Surrogate-model predictions

Formula & Theory & Remark & Ideal work of separation (W_sep) [J/m²] \\
\hline
Fm-3m LaMg3(111) on Fm-3m Cu(100) & surrogate r2SCAN+rVV10 & - & 2.3 \\
TiAl (110) (P4/mmm) deposited on PtO2 (100) (Pnnm) & surrogate r2SCAN+rVV10 & this method failed a lab check: work of separation & 5.4 \\
BaTiO3 (010) (Amm2) deposited on Sr2In2O5 (100) (Ima2) & surrogate r2SCAN+rVV10 & - & 2 \\
TaN (11-20) (P-6m2) deposited on SrCaGe (100) (Pnma) & surrogate r2SCAN+rVV10 & this method failed a lab check: work of separation & 1.8 \\
LaGa2 (0001) (P6/mmm) deposited on ErMg (110) (Pm-3m) & surrogate r2SCAN+rVV10 & - & 2.5 \\
TaMoN (001) (P4/nmm) deposited on ZnGa2Te4 (100) (I-4) & surrogate r2SCAN+rVV10 & this method failed a lab check: work of separation & 0.7 \\
P-6m2 ZrTe(10-11) on Pm-3n V3Sb(100) & surrogate r2SCAN+rVV10 & - & 2.8 \\
TiSi (210) (Pnma) deposited on CsCuO (100) (Cmcm) & surrogate r2SCAN+rVV10 & this method failed a lab check: work of separation & 1.5 \\
YSi2 (11-20) (P6/mmm) deposited on Ti2AlN (0001) (P63/mmc) & surrogate r2SCAN+rVV10 & - & 3.3 \\
PrMg (100) (Pm-3m) deposited on TiSb2 (110) (I4/mcm) & surrogate r2SCAN+rVV10 & - & 2.3 \\
Fm-3m Cu(100) on P-31c Ti3O(0001) & surrogate r2SCAN+rVV10 & - & 4.3 \\
Nb3B2 (110) (P4/mbm) deposited on WB (001) (I41/amd) & surrogate r2SCAN+rVV10 & - & 5 \\
PbS (110) (Fm-3m) deposited on AgInSe2 (110) (I-42d) & surrogate r2SCAN+rVV10 & - & 0.8 \\
ScAl3 (100) (Pm-3m) deposited on Te2SO7 (010) (Pmn21) & surrogate r2SCAN+rVV10 & this method failed a lab check: work of separation & 0.9 \\
I4/mmm TiH2(101) on I4/mcm CoSn2(110) & surrogate r2SCAN+rVV10 & - & 1.5 \\
CoGa (110) (Pm-3m) deposited on Rb2O (110) (Fm-3m) & surrogate r2SCAN+rVV10 & this method failed a lab check: work of separation & 1 \\
AuZn (111) (Pm-3m) deposited on W (110) (Im-3m) & surrogate r2SCAN+rVV10 & - & 3.5 \\
F-43m AlAs(110) on P4/nmm LaOF(100) & surrogate r2SCAN+rVV10 & - & 1.8 \\
ScGe (010) (Cmcm) deposited on CuAl (001) (C2/m) & surrogate r2SCAN+rVV10 & - & 2.4 \\
Fm-3m Ag(100) on Pm-3m Ni3Ge(100) & surrogate r2SCAN+rVV10 & - & 3.4 \\
P63/mmc AuSn(10-11) on Fm-3m SrTe(100) & surrogate r2SCAN+rVV10 & this method failed a lab check: work of separation & 0.8 \\
TmIn3 (110) (Pm-3m) deposited on K2SiF6 (110) (Fm-3m) & surrogate r2SCAN+rVV10 & this method failed a lab check: work of separation & 0.5 \\
R-3m PdCoO2(0001) on Pm-3m YbPd(111) & surrogate r2SCAN+rVV10 & - & 4 \\
PdSi (101) (Pnma) deposited on FeNi3 (111) (Pm-3m) & surrogate r2SCAN+rVV10 & - & 3.5 \\
ScNi2 (110) (Fd-3m) deposited on KNbO3 (010) (Amm2) & surrogate r2SCAN+rVV10 & this method failed a lab check: work of separation & 1.7 \\
P-4m2 Si3Ge(112) [diamond structure (110)] on F-43m ScPtSb(110) & surrogate r2SCAN+rVV10 & - & 2 \\
Fm-3m Rh(110) on Pnma CaSnO3(001) & surrogate r2SCAN+rVV10 & this method failed a lab check: work of separation & 2.1 \\
PdAs2 (100) (Pa-3) deposited on TiCoSb (100) (F-43m) & surrogate r2SCAN+rVV10 & this method failed a lab check: work of separation & 2.6 \\
Immm V3B4(001) on Fm-3m YSb(100) & surrogate r2SCAN+rVV10 & - & 3.1 \\
MgBe2N2 (0001) (P-3m1) deposited on K2Te (111) (Fm-3m) & surrogate r2SCAN+rVV10 & - & 0.3 \\
Fm-3m ThSe(100) on P42/mnm MgF2(100) & surrogate r2SCAN+rVV10 & this method failed a lab check: work of separation & 0.6 \\
Nb2Se (001) (C2/m) deposited on NbSe3 (001) (P21/m) & surrogate r2SCAN+rVV10 & - & 0.8 \\